Every entry in this file is a machine-learned estimate of what the listed functional would return, not a calculated or measured result. Some random noise has been added.

Entry for the cadmium–cobalt complex (Cd<sub>Ge</sub>–Co<sub>Ge</sub>) in zinc-blende Si<sub>0.5</sub>Ge<sub>0.5</sub> (F-43m, atomically ordered alloy): ML-estimated HSE06 binding energy for neutral pair from neutral constituents (energy released on pairing) = about 0.1 eV.
In ML-estimated HSE06, the association energy (neutral pair from neutral constituents, energy cost of separating the pair) associated with tungsten replacing germanium neighboring a vanadium interstitial defect in zinc blende SiGe (F-43m, ordered arrangement of the alloy atoms) is about 2.2 eV.
In the ML-estimated HSE06 description of a defect pair of zinc replacing germanium and a germanium vacancy defect (Zn_Ge–v_Ge) in zinc blende Si0.5Ge0.5 (alloy in an ordered configuration), the pairing energy (neutral pair from neutral constituents, positive = bound) is about 1.57 eV.
If ML-estimated HSE06 is used for carbon at an interstitial site neighboring a nitrogen-on-silicon substitution in zinc-blende Si0.5Ge0.5 (F-43m, alloy in an ordered configuration), the resulting association energy (positive = bound) for neutral defects is about 2.61 eV.
For a system consisting of a nitrogen–zinc defect pair (N_i–Zn_Si) in zinc-blende Si0.5Ge0.5 (long-range-ordered alloy), the ML-estimated HSE06 E_bind (neutral pair from neutral constituents, isolated defects minus complex) is 1.1 eV.
We consider a vacancy whose nearest neighbours include three Ga and one Mg in diamond cubic elemental silicon, for which the ML-estimated HSE06 total association energy (energy released when the vacancy and all dopants come together, all species neutral) is about 6.0 eV.
For the Taᵢ–Oᵢ pair in Si-I, the ML-estimated HSE06 E_b (neutral defects, positive if bound) is 0.2 eV.
